Estimated by a model fitted to DFT

HfO2 (No. 29), lutetium–lutetium complex (Lu_Hf–Lu_Hf); estimated HSE06 (remark: shallow levels aren't counted); E(2+/+) - E_VBM: 0.38 eV